Machine-learning estimates, not calculations

Compound & Space group & System & Method & Migration barrier [eV] \\
\hline
zircon-type ZrSiO4 & - & vacancy-mediated C diffusion on the O sublattice, 2- charge state & estimated DFT-HSE06 & 4.01 \\
β-Ga2O3 & - & diffusion of interstitial C, 2- charge state & ML-estimated DFT-r2SCAN & 1.53 \\
3C-SiC & - & vacancy-mediated Fe diffusion on the Si sublattice, 2- charge state & estimated DFT-r2SCAN & 4.11 \\
monoclinic ZrO2 & - & diffusion of interstitial Na, 1+ charge state & surrogate DFT-r2SCAN & 2.34 \\
GaP (gallium phosphide) & - & vacancy-mediated Nb diffusion on the Ga sublattice, 1- charge state & ML-estimated DFT-r2SCAN & 2.21 \\
monoclinic HfO2 & - & diffusion of interstitial Ru, 4+ charge state & ML-DFT-r2SCAN & 3.2 \\
Sc2O3 & Ia-3 & Zr migration by the interstitial mechanism, bixbyite, charge +4 & ML-estimated DFT-HSE06 & 2.32 \\
ZnTe (zinc telluride) & - & diffusion of interstitial Cu, neutral charge state & ML-predicted DFT-r2SCAN & 0.3 \\
Ni & - & vacancy-mediated O diffusion on the Ni sublattice & estimated DFT-r2SCAN & 0.96 \\
fluorite-type CaF2 & - & diffusion of interstitial O, 2+ charge state & surrogate DFT-HSE06 & 1.25 \\
Al2O3 & R-3c & Se migration by the vacancy mechanism, corundum, on O's site, paired with a vacancy of O, charge 0 & ML-estimated DFT-r2SCAN & 4.96 \\
zinc-blende BAs & - & vacancy-mediated La diffusion on the B sublattice, 3+ charge state & estimated DFT-HSE06 & 4.01 \\
rhombohedral LaAlO3 & - & diffusion of interstitial Si, 4+ charge state & surrogate DFT-r2SCAN & 2.24 \\
MgO (magnesium oxide) & - & diffusion of interstitial Cu, 2+ charge state & ML-DFT-r2SCAN & 0.78 \\
cuprite Cu2O & - & diffusion of interstitial Ti, 2+ charge state & ML-estimated DFT-r2SCAN & 0.44 \\
α-quartz GeO2 & - & diffusion of interstitial Cd, 2+ charge state & estimated DFT-HSE06 & 0.27 \\
rhombohedral LiTaO3 & - & diffusion of interstitial In, 1+ charge state & ML-estimated DFT-HSE06 & 1.2 \\
ZnS & F-43m & As migration by the interstitial mechanism, zinc-blende, charge +1 & ML-estimated DFT-r2SCAN & 0.77 \\
GaSb (gallium antimonide) & - & vacancy-mediated Mn diffusion on the Ga sublattice, 1- charge state & ML-predicted DFT-HSE06 & 1.54 \\
AlAs & F-43m & La migration by the vacancy mechanism, zinc-blende, on Al's site, paired with a vacancy of Al, charge -3 & ML-DFT-HSE06 & 2.48 \\
In2O3 & Ia-3 & Cd migration by the vacancy mechanism, bixbyite, on In's site, paired with a vacancy of In, charge -4 & estimated DFT-r2SCAN & 2.11 \\
β-Si3N4 & - & vacancy-mediated Br diffusion on the N sublattice, 3+ charge state & ML-estimated DFT-r2SCAN & 4.88 \\
GaN (gallium nitride) & - & diffusion of interstitial Co, neutral charge state & surrogate DFT-HSE06 & 0.7 \\
rutile TiO2 & - & vacancy-mediated Re diffusion on the Ti sublattice, 1- charge state & ML-predicted DFT-r2SCAN & 2.43 \\